Machine-learning estimates, not calculations

According to estimated HSE06 hybrid DFT, the Ga-Se pair (Ga_Al–Se_N) in 2H-aluminium nitride has a binding energy (positive if they attract) (Ga_Al(0) + Se_N(+3) → Ga_Al–Se_N(+3)) of 0.24 eV.
According to ML-HSE06 hybrid DFT, the C-Cr pair (C_i–Cr_i) in monoclinic hafnium(IV) oxide has a binding energy (positive if they attract) (C_i(0) + Cr_i(+1) → C_i–Cr_i(+1)) of 1.22 eV.
At the ML-predicted HSE06 hybrid DFT level, the S-Cr pair (S_N–Cr_i) in hexagonal gallium mononitride shows a binding energy (positive if they attract) (S_N(+1) + Cr_i(0) → S_N–Cr_i(+1)) of 0.1 eV.
At the surrogate HSE06 hybrid DFT level, the C-N pair (C_O–N_i) in beta-gallium sesquioxide (No. 12) shows a binding energy (positive if they attract) (C_O(0) + N_i(-1) → C_O–N_i(-1)) of 1.28 eV.
According to estimated HSE06 hybrid DFT, the Ag-As pair (Ag_C–As_Si) in 4H-carborundum has a binding energy (positive if they attract) (Ag_C(0) + As_Si(+1) → Ag_C–As_Si(+1)) of 0.8 eV.
At the estimated HSE06 hybrid DFT level, the In-Zn pair (In_Zr–Zn_Zr) in monoclinic zirconium(IV) oxide shows a binding energy (positive if they attract) (Fermi level at mid-gap) of -0.22 eV.
At the surrogate HSE06 hybrid DFT level, Sn on C's site next to interstitial vanadium (V, which isn't a vacancy) in C (Fd-3m) shows a binding energy (positive if they attract) (Sn_C(0) + vanadium_i(+2) → Sn_C–vanadium_i(+2)) of 0.66 eV.
At the estimated HSE06 hybrid DFT level, C on Al's site next to Se on O's site in α-Al2O3 (R-3c) shows a binding energy (positive if they attract) (C_Al(+2) + Se_O(+2) → C_Al–Se_O(+4)) of 1.05 eV.
According to surrogate HSE06 hybrid DFT, Al on In's site next to B on In's site in zinc-blende InP (F-43m) has a binding energy (positive if they attract) (Fermi level at mid-gap) of -0.11 eV.
According to ML-estimated HSE06 hybrid DFT, the In-P pair (In_Si–P_Si) in β-trisilicon tetranitride has a binding energy (positive if they attract) (In_Si(-1) + P_Si(-1) → In_Si–P_Si(-2)) of -0.12 eV.
According to ML-HSE06 hybrid DFT, the Bi-Zn pair (Bi_Ge–Zn_Ge) in alpha-germanium has a binding energy (positive if they attract) (Fermi level at mid-gap) of 0.8 eV.
According to ML-predicted HSE06 hybrid DFT, the Se-Ti pair (Se_O–Ti_Hf) in hafnium zirconate (HfZrO4) (No. 7) (modeled as an ordered alloy) has a binding energy (positive if they attract) (Se_O(+4) + Ti_Hf(0) → Se_O–Ti_Hf(+4)) of 1.39 eV.
At the ML-estimated HSE06 hybrid DFT level, Zn on Si's site next to interstitial K in diamond cubic Si (Fd-3m) shows a binding energy (positive if they attract) (Fermi level at the valence band's top) of 0.5 eV.
At the ML-HSE06 hybrid DFT level, the Ga-Si pair (Ga_In–Si_O) in bixbyite diindium trioxide shows a binding energy (positive if they attract) (Ga_In(0) + Si_O(+2) → Ga_In–Si_O(+2)) of 1.38 eV.
At the estimated HSE06 hybrid DFT level, the Y-F pair (Y_B–F_i) in boron nitride (BN) (No. 216) shows a binding energy (positive if they attract) (Y_B(0) + F_i(0) → Y_B–F_i(0)) of 1.46 eV.